ML estimates for known or invented materials (not first-principles results):

With ML-r2SCAN+SOC, we obtain for YAlB2O6 in R-3 a SOC-induced valence-band spin splitting of 0.00 meV.
With ML-r2SCAN+SOC, we obtain for La3CsCBr6 in C2/m a SOC-induced valence-band spin splitting of 0.00 meV.
With ML-r2SCAN+SOC, we obtain for ZrKRbS3 in Cmcm a SOC-induced valence-band spin splitting of 0.00 meV.
With ML-r2SCAN+SOC, we obtain for Al4La2Ba6O15 in P2/c a SOC-induced valence-band spin splitting of 0.00 meV.
With ML-r2SCAN+SOC, we obtain for Au2BeMg2F12 in Pbam a SOC-induced valence-band spin splitting of 0.00 meV.
With ML-r2SCAN+SOC, we obtain for strontium gallate (SrGa2O4) in C2 a SOC-induced valence-band spin splitting of 1.36 meV.
Calculations on In3ScHf2S10 in Pmmn with ML-r2SCAN+SOC yield a SOC-induced valence-band spin splitting of 0.00 meV.
Calculations on TiScO3 in Pnma with ML-r2SCAN+SOC yield a SOC-induced valence-band spin splitting of 0.00 meV.
Calculations on CrSrIO6 in P-31c with ML-r2SCAN+SOC yield a SOC-induced valence-band spin splitting of 0.00 meV.
With ML-r2SCAN+SOC, we obtain for TlKTeF6 in P2_1 a SOC-induced valence-band spin splitting of 2.58 meV.
Calculations on Ba3P2O in Pbam with ML-r2SCAN+SOC yield a SOC-induced valence-band spin splitting of 0.00 meV.
With ML-r2SCAN+SOC, we obtain for W2AgRb3O8 in P-3m1 a SOC-induced valence-band spin splitting of 0.00 meV.
With ML-r2SCAN+SOC, we obtain for Rb2As2Se3S in P1 a SOC-induced valence-band spin splitting of 22.51 meV.
Calculations on Pt2Na2O3 in C2/m with ML-r2SCAN+SOC yield a SOC-induced valence-band spin splitting of 0.00 meV.
Calculations on SrKAsO4 in P2_1/m with ML-r2SCAN+SOC yield a SOC-induced valence-band spin splitting of 0.00 meV.
With ML-r2SCAN+SOC, we obtain for Rb2KBO3 in Pmmn a SOC-induced valence-band spin splitting of 0.00 meV.
With ML-r2SCAN+SOC, we obtain for CaSiSb2 in P2_1/c a SOC-induced valence-band spin splitting of 0.00 meV.
Calculations on Ga2In2Cs2O7 in P-3m1 with ML-r2SCAN+SOC yield a SOC-induced valence-band spin splitting of 0.00 meV.
With ML-r2SCAN+SOC, we obtain for Zn3MgTe4 in P-43m a SOC-induced valence-band spin splitting of 0.01 meV.
With ML-r2SCAN+SOC, we obtain for YSbO2Se in R3m a SOC-induced valence-band spin splitting of 4.53 meV.
Calculations on K2B12F12 in Imma with ML-r2SCAN+SOC yield a SOC-induced valence-band spin splitting of 0.00 meV.
Calculations on Ga2Ba3As4 in Pnnm with ML-r2SCAN+SOC yield a SOC-induced valence-band spin splitting of 0.00 meV.
Calculations on zinc sulfate (ZnSO4) in I-4 with ML-r2SCAN+SOC yield a SOC-induced valence-band spin splitting of 0.03 meV.
With ML-r2SCAN+SOC, we obtain for NaBa2ReO6 in R32 a SOC-induced valence-band spin splitting of 0.28 meV.